# Estimates from a network trained on simulations for possibly hypothetical materials (not calculations)

Ce$_3$LiNa$_4$Se$_8$ (space group R$\bar{3}$m) by ML-r²SCAN+rVV10 -> states at Fermi level with spin-orbit coupling 0.91 per eV per atom